Estimated by a model fitted to DFT

film of CoPt(101) on Pd7Se4(010) by ML-predicted r2SCAN+rVV10 => work of interfacial separation 2.53 J/m²
film of K2MgH4(001) on RuAl2(001) by ML-predicted r2SCAN+rVV10 => work of interfacial separation 0.57 J/m²
film of Cu3TaS4(110) on Si3Ge(112) [diamond structure (110)] by ML-predicted r2SCAN+rVV10 => work of interfacial separation 1.17 J/m²
Pnma ZrGe(110) on I4/mmm TiGa3(001) by ML-predicted r2SCAN+rVV10 => work of interfacial separation 2.47 J/m²
film of Ru2B3(10-10) on Pb2OClF(001) by ML-predicted r2SCAN+rVV10 (remark: this method failed a lab check: work of separation) => work of interfacial separation 1.19 J/m²
Cmcm Zr3AlN(010) on I4/mmm La2BiO2(101) by ML-predicted r2SCAN+rVV10 => work of interfacial separation 2.46 J/m²
Cd(0001) on Ta-ended TaN(10−11) (tungsten carbide structure) by ML-predicted r2SCAN+rVV10 (remark: this method has passed no lab check, and failed one on pairs that react) => work of separation (WoS) 2.43 J/m²
film of Re(10-10) on Pb2O3(10-1) by ML-predicted r2SCAN+rVV10 (remark: this method failed a lab check: work of separation) => work of interfacial separation 3.54 J/m²
Fd-3m HfMo2(111) on P6/mmm ThIr5(0001) by ML-predicted r2SCAN+rVV10 => work of interfacial separation 7.39 J/m²
film of Th(100) on TaO2(100) by ML-predicted r2SCAN+rVV10 => work of interfacial separation 2.1 J/m²
film of InGaSb2(100) [zincblende (110)] on ScPtSb(110) by ML-predicted r2SCAN+rVV10 => work of interfacial separation 1.8 J/m²
Pm-3m TmTl(111) on F-43m GaSb(111)B by ML-predicted r2SCAN+rVV10 (remark: this method failed a lab check: work of separation) => work of interfacial separation 2.12 J/m²
film of YSi(010) on ZrRu(110) by ML-predicted r2SCAN+rVV10 => work of interfacial separation 2.31 J/m²
film of YCu5(10-10) on TaB2(10-12) by ML-predicted r2SCAN+rVV10 => work of interfacial separation 3.3 J/m²
film of MoP(10-10) on Sr4As2O(001) by ML-predicted r2SCAN+rVV10 (remark: this method failed a lab check: work of separation) => work of interfacial separation 1.04 J/m²
film of PtSe2(0001) on ScAlO3(110) by ML-predicted r2SCAN+rVV10 (remark: this method failed a lab check: work of separation) => work of interfacial separation 0.37 J/m²
I4/mmm Pt2Si(112) on P63/mmc PtSn(10-10) by ML-predicted r2SCAN+rVV10 => work of interfacial separation 2.42 J/m²
film of WB(001) on ZnO(10-10) by ML-predicted r2SCAN+rVV10 (remark: this method failed a lab check: work of separation) => work of interfacial separation 1.8 J/m²
film of RbCl(110) on Ca4P2O(001) by ML-predicted r2SCAN+rVV10 => work of interfacial separation 0.41 J/m²
I4/mmm TaNi2(001) on I-42d MgGeAs2(110) by ML-predicted r2SCAN+rVV10 (remark: this method failed a lab check: work of separation) => work of interfacial separation 2.82 J/m²
film of Ti2N(110) on TaN(10-10) [P-62m] by ML-predicted r2SCAN+rVV10 => work of interfacial separation 5.63 J/m²
film of Al(110) on Mo5Si3(110) by ML-predicted r2SCAN+rVV10 => work of interfacial separation 3.25 J/m²
film of YPt3(100) on DyNiSb(100) by ML-predicted r2SCAN+rVV10 (remark: this method failed a lab check: work of separation) => work of interfacial separation 3.39 J/m²
film of GaAs(100) on TlCl(100) by ML-predicted r2SCAN+rVV10 => work of interfacial separation 0.35 J/m²